compound, functional, remark, unrelaxed W_sep [J/m2]
ZrO2–crystalline Lu3Nb interface, ML-r2SCAN, a learned potential made the glass, 5.09
Pt3Pd on amorphous ZrO2, ML-r2SCAN, a learned potential made the glass, 1.42
ZrO2–Cd interface, ML-r2SCAN, a learned potential made the glass, 0.42
AuTl on amorphous SiO2, ML-r2SCAN, a learned potential made the glass, 0.10
"ZrO2–Ta3Zr interface, with 7 O/nm² at the interface", ML-r2SCAN, a learned potential made the glass, 3.02
SiO2–TiMg interface, ML-r2SCAN, a learned potential made the glass, 1.43
SiO2–AlZr interface, ML-r2SCAN, a learned potential made the glass, 1.51
"ZrO2–Pt3Mo interface, with 2 O/nm² at the interface", ML-r2SCAN, a learned potential made the glass, 2.69
"HfO2–crystalline La3Lu interface, with 4.5 O/nm² at the interface", ML-r2SCAN, a learned potential made the glass, 3.79
"ZrO2–largely disordered LaNb interface, with 2 O/nm² at the interface", ML-r2SCAN, a learned potential made the glass, 4.24
"Al2O3–crystalline Nb3TaN4 interface, with 7 O/nm² at the interface", ML-r2SCAN, a learned potential made the glass, 3.51
SiO2–GaTa interface, ML-r2SCAN, a learned potential made the glass, 0.35